Estimates, from a fitted model

ML-estimated melting temperature [K]:
Al4Cr (Immm) | 1329
Rb3NdF6 | 1257
AlPd4 | 1608
ISe | 391
Ag3Cu2SbO6 | 1192
CsSn2I5 (I4/mcm) | 641
Ba0.96Sr0.04F2 | 1567
SrSn2 | 1144